ML-r2SCAN with HSE06 band edges predicts that Nb3Au on InAlAs2(110) (remark: this method failed a lab check) has an n-SBH of 0.49 eV.
ML-r2SCAN with HSE06 band edges predicts that VNi3 deposited on ZnO(0001) (remark: this method failed a lab check) has an n-SBH of -0.72 eV.
ML-r2SCAN with HSE06 band edges predicts that Zr2Ni deposited on AlGaAs2(110) (remark: this method failed a lab check) has an n-SBH of 0.72 eV.
ML-r2SCAN with HSE06 band edges gives W on Ge(001) (remark: this method failed a lab check) an n-SBH of 0.60 eV.
ML-r2SCAN with HSE06 band edges gives LaPd5 on Si(001), with segregated Bi (remark: this method failed a lab check) an n-SBH of 0.51 eV.
ML-r2SCAN with HSE06 band edges gives HfMo2 deposited on GaN(000-1) (remark: this method failed a lab check) an n-SBH of 0.60 eV.
ML-r2SCAN with HSE06 band edges gives RuO2 deposited on SiGe(001) (remark: this method failed a lab check) an n-SBH of 0.70 eV.
ML-r2SCAN with HSE06 band edges predicts that HfRh3 on AlGaSb2(001) (remark: this method failed a lab check) has an n-SBH of 0.57 eV.